Learned estimates of DFT results for materials that may not exist

a-S-Sc-Sb-Te (32 at.% Sc, 8 at.% Sb and 7 at.% Te, balance S) by ML-r²SCAN+D3 (remark: a learned potential made the glass) => energy of formation (E_form) -1.24 eV per atom
Hg3Cu2Zn4GeTe2S8 in No. 31 by ML-r²SCAN+rVV10 => κL (avg., isotopically pure, 300 K, r2SCAN-BTE) 1.09 W m-1 K-1